formula; space group; method; RMS Fermi velocity [×10⁵ m/s]
Ba2Au5Si3; Ibam; ML-r²SCAN; 4.43
Ba2Sr7Cu2SiAs; P4/nmm; ML-r²SCAN; 2.62
orthorhombic Yb-Ni-Al compound Yb₂Ni₄Al₃; Cmce, No. 64; ML-r²SCAN; 2.21
tetragonal Y-Mo-Mn compound YMoMn; P4/nmm, No. 129; ML-r²SCAN; 3.04